Surrogate-model predictions

Q: What does estimated r2SCAN+rVV10 give for Im-3m Na(111) on P42/mmc PtS(110) (remark: this method failed a lab check: work of separation)?
A: The work of separation is 1.86 J m⁻².

Q: What does estimated r2SCAN+rVV10 give for trigonal Zr$_{5}$Te$_{6}$(11-20)/L12 ThRh$_{3}$(110)?
A: The work of separation is 3.54 J m⁻².

Task: estimate the estimated r2SCAN+rVV10 result for Hf(0001) on In2O3(01−12) (corundum structure) (remark: this method failed a lab check: a work of adhesion's change between two substrates).
Answer: work of separation 4.94 J m⁻²

Task: estimate the estimated r2SCAN+rVV10 result for bcc Nb(110)/monoclinic MoO$_{2}$(100).
Answer: work of separation 3.16 J m⁻²

Task: estimate the estimated r2SCAN+rVV10 result for cubic Pd$_{16}$S$_{7}$(110)/B2 TbMg(110).
Answer: work of separation 3.38 J m⁻²

Q: What does estimated r2SCAN+rVV10 give for tetragonal Zr$_{5}$Te$_{4}$(100)/monoclinic Ga$_{2}$Se$_{3}$(010) (remark: this method failed a lab check: work of separation)?
A: The work of separation is 1.14 J m⁻².

Task: estimate the estimated r2SCAN+rVV10 result for cubic Pd$_{3}$Sn(110)/orthorhombic Nb$_{3}$B$_{4}$(001).
Answer: work of separation 4.12 J m⁻²

Q: What does estimated r2SCAN+rVV10 give for cubic ZrB$_{12}$(100)/cubic ZrRu(100)?
A: The work of separation is 4.3 J m⁻².